Machine-learning estimates (not simulated directly).

When tetragonal AcOsGe<sub>3</sub> (I4/mmm) is calculated with ML-r2SCAN meta-GGA, the ε<sub>2</sub>^inter(3 eV) is 15.1.
We ran ML-r2SCAN meta-GGA on tetragonal Pd<sub>2</sub>CuSb (I4/mmm) and found that its ε<sub>2</sub>^inter(3 eV) is 10.9.
When orthorhombic TaNiRuPt (Pmmm) is calculated with ML-r2SCAN meta-GGA, the ε<sub>2</sub>^inter(3 eV) is 29.4.
We ran ML-r²SCAN+rVV10 on rhombohedral Zr<sub>2</sub>AsTe<sub>2</sub> (R-3m) and found that its ε<sub>2</sub>^inter(3 eV) is 11.5.
When trigonal Ba<sub>3</sub>Mg<sub>9</sub>Ag<sub>3</sub>Pt (P3m1) is calculated with ML-r2SCAN meta-GGA, the ε<sub>2</sub>^inter(3 eV) is 5.70.
When hexagonal Zr<sub>3</sub>NiPtAuAl<sub>3</sub> (P-6) is calculated with ML-r2SCAN meta-GGA, the ε<sub>2</sub>^inter(3 eV) is 13.4.
We ran ML-r2SCAN meta-GGA on tetragonal Zr<sub>4</sub>VRu<sub>5</sub> (P4/mmm) and found that its ε<sub>2</sub>^inter(3 eV) is 23.9.
When monoclinic Ba<sub>2</sub>Ca<sub>3</sub>Au<sub>4</sub> (P2<sub>1</sub>/c) is calculated with ML-r2SCAN meta-GGA, the ε<sub>2</sub>^inter(3 eV) is 3.41.
When hexagonal Ni<sub>2</sub>IrGa (P6<sub>3</sub>/mmc) is calculated with ML-r2SCAN meta-GGA, the ε<sub>2</sub>^inter(3 eV) is 12.7.
When trigonal Nb<sub>2</sub>ZnNi<sub>3</sub>Au<sub>2</sub> (P3<sub>2</sub>21) is calculated with ML-r2SCAN meta-GGA, the ε<sub>2</sub>^inter(3 eV) is 21.8.
When Sr2Au3Ga6 (P-62m) is calculated with ML-r2SCAN meta-GGA, the ε<sub>2</sub>^inter(3 eV) is 12.9.
When Ni5GaAl2 (I4/mmm) is calculated with ML-r2SCAN meta-GGA, the ε<sub>2</sub>^inter(3 eV) is 7.9.
When Y6NbTe3S2 (C2/m) is calculated with ML-r2SCAN meta-GGA, the ε<sub>2</sub>^inter(3 eV) is 7.08.
We ran ML-r²SCAN+rVV10 on orthorhombic Sr<sub>9</sub>Y<sub>2</sub>As<sub>6</sub>PSe<sub>4</sub> (Immm) and found that its ε<sub>2</sub>^inter(3 eV) is 4.52.
When Cs2In6Ir3Pt3 (C2/m) is calculated with ML-r2SCAN meta-GGA, the ε<sub>2</sub>^inter(3 eV) is 9.3.
We ran ML-r2SCAN meta-GGA on tetragonal Hf<sub>9</sub>Zr<sub>3</sub>Te<sub>9</sub>S<sub>4</sub> (I4/mmm) and found that its ε<sub>2</sub>^inter(3 eV) is 9.4.
When monoclinic Mg<sub>4</sub>InSn<sub>2</sub>Hg<sub>2</sub>Au<sub>11</sub> (C2/m) is calculated with ML-r2SCAN meta-GGA, the ε<sub>2</sub>^inter(3 eV) is 6.54.
We ran ML-r2SCAN meta-GGA on orthorhombic SrCr<sub>3</sub>Si (Pmmn) and found that its ε<sub>2</sub>^inter(3 eV) is 13.9.
We ran ML-r2SCAN meta-GGA on hexagonal ordered Sr<sub>0.5</sub>Ca<sub>0.5</sub>ZnSi<sub>0.5</sub>Ge<sub>0.5</sub> (P-6m2) and found that its ε<sub>2</sub>^inter(3 eV) is 11.6.
When monoclinic ordered SnS<sub>0.2</sub>Se<sub>0.8</sub> (C2/m) is calculated with ML-r²SCAN+rVV10, the ε<sub>2</sub>^inter(3 eV) is 22.7.
We ran ML-r2SCAN meta-GGA on IrPd2Pt (P4mm) and found that its ε<sub>2</sub>^inter(3 eV) is 12.6.
We ran ML-r2SCAN meta-GGA on triclinic Ti<sub>2</sub>NbIn<sub>2</sub> (P-1) and found that its ε<sub>2</sub>^inter(3 eV) is 17.7.
When monoclinic Zr<sub>2</sub>FePtCu (P2<sub>1</sub>/m) is calculated with ML-r2SCAN meta-GGA, the ε<sub>2</sub>^inter(3 eV) is 15.6.
When tetragonal SrCa<sub>2</sub>Ag<sub>2</sub> (P4/mbm) is calculated with ML-r2SCAN meta-GGA, the ε<sub>2</sub>^inter(3 eV) is 2.79.